Formula & Symmetry & Functional & Hole mass [m_e] \\
\hline
LaInSnRuO6 & Ama2 & ML-DFT (r2SCAN) & 4.4 \\